Approximate values: calculated results with some random noise added.

The segregation energy (from the interior of In0.5Ga0.5As) for Ge in place of Ga or In at the interface of In0.5Ga0.5As on InP(001) (1.43×10¹⁴ per cm²), according to approximate r2SCAN, is -0.1 eV.
The approximate r2SCAN value of the segregation energy (from the interior of Si) for Cu in an interfacial interstitial site of the Ge-on-Si(110) heterostructure (0.8×10¹⁴ cm⁻²) (remark: another sort of site lies lower) is 0.0 eV.
Checked the approximate HSE06 segregation energy (from the interior of Al0.5Ga0.5As) for P in place of As at the interface of Al0.5Ga0.5As on GaAs(001) (1.56×10¹⁴ per cm²) and got about 0.1 eV.
The approximate r2SCAN data give the segregation energy (from the interior of Si0.75Ge0.25) for Sn in place of Ge or Si at the interface of Si0.75Ge0.25 on Si(110) (0.6×10¹⁴ per cm²) (remark: the alloy is an ordered stand-in) as -0.01 eV.
Within approximate r2SCAN, the segregation energy (from the interior of Si0.5Ge0.5) for substitutional P on Ge or Si sites at the Si$_{0.5}$Ge$_{0.5}$/Si(001) interface (1.69×10¹⁴ cm⁻²) (remark: the alloy is an ordered stand-in) comes to -0.03 eV.
If approximate r2SCAN is used for substitutional Be on the Ga or In site at the In$_{0.25}$Ga$_{0.75}$N/GaN(0001) heterointerface (2.85×10¹⁴ cm⁻²), the resulting segregation energy (from the interior of GaN) is about -0.23 eV.
For the segregation energy (from the interior of In0.5Al0.5P) of S in place of P at the interface of In0.5Al0.5P on In0.5Ga0.5P(001) (0.78×10¹⁴ per cm²), approximate r2SCAN yields 0.0 eV.
This section concerns Te in place of Ge or Si at the interface of Si0.5Ge0.5 on Si(111) (1.95×10¹⁴ per cm²) (remark: the alloy is an ordered stand-in), whose segregation energy (from the interior of Si0.5Ge0.5) in approximate r2SCAN is -0.11 eV.
For reference, the approximate r2SCAN segregation energy (from the interior of Si) for beryllium occupying germanium or silicon sites at the interface of silicon grown on (001)-oriented Si$_{0.75}$Ge$_{0.25}$ (0.83×10¹⁴ cm⁻²) (remark: the alloy is an ordered stand-in) is -0.3 eV.
Using approximate HSE06, we find that the segregation energy (from the interior of Si0.75Ge0.25) for substitutional N on Ge or Si sites at the Si$_{0.75}$Ge$_{0.25}$/Si(110) interface (1.19×10¹⁴ cm⁻²) (remark: another sort of site lies lower; the alloy is an ordered stand-in) is about 0.11 eV.
Turning to Tl substituting for Ge or Si at the interface between Si$_{0.5}$Ge$_{0.5}$ and the Ge(001) substrate (1.55×10¹⁴ cm⁻²) (remark: the alloy is an ordered stand-in), the approximate r2SCAN segregation energy (from the interior of Ge) amounts to 0.0 eV.
The approximate r2SCAN functional places the segregation energy (from the interior of Si) for Al in place of Ge or Si at the interface of Si0.5Ge0.5 on Si(111) (1.95×10¹⁴ per cm²) (remark: the alloy is an ordered stand-in) at -0.33 eV.
